All results below come from a machine-learned surrogate that estimates what the named method would give; none is a calculation or measurement. Some random noise has been added.

Estimated relaxed work of separation (impurity left on the energetically preferred surface) for the Sn(100)/AlF3(01-12) (rhombohedral trifluoride structure) interface with F at a dose of 5.2e14 cm^-2 (remark: this method failed a lab check: a work of adhesion's change between two substrates) (estimated r2SCAN+rVV10): about 0.9 J/m².
Estimated HSE06 neutral-pair binding energy (positive when the pair is more stable than its separate neutral parts) for a complex of O at an interstitial site and an extra Ta atom between lattice sites at nearest-neighbour separation in ZnO: about 4.3 eV.
Turning to NbGe2 (CrSi2 type) on Si(110) with B occupying one Si site at the interface (remark: an idealized interface), the estimated r2SCAN bulk-to-interface segregation energy amounts to -1.0 eV.
The estimated r2SCAN data give the relaxed adhesion energy (work per area to split the interface, minimized over which surface keeps the impurity) for an interface holding 2.8e14 H atoms per square centimetre between Pt(111) and monoclinic tungsten trioxide-type WO3(001) (remark: not checked against measurements) as 0.0 J/m2.
For a system consisting of the first-neighbour pair formed by an interstitial Au atom and a single F atom replacing Te in CdTe, the estimated HSE06 binding energy (separated minus paired, all defects neutral) is 1.3 eV.
The defect-defect binding energy obtained with estimated HSE06 for bixbyite Y2O3 with a vacancy left by a missing Y atom sitting right next to the N_O substitutional defect (remark: all defects neutral) is about 1.1 eV.
What does estimated HSE06 give for the binding energy of the added interstitial of interstitial N attached to the As3V complex in Si (remark: all defects neutral)? 1.7 eV.
Estimated HSE06 pair stabilization energy (energy saved by combining two neutral defects into a neutral complex) for a defect pair in Ge (Fd-3m) with Sr at a site normally held by Ge next to substitutional Zn on the Ge site: 0.98 eV.
Method: estimated r2SCAN; property: work of separation; structure: the Ag(001)/NbSi2(11-21) (C40 structure) junction incorporating F at 6.0 atoms per nm² (remark: not checked against measurements); value: 0.79 J/m2.
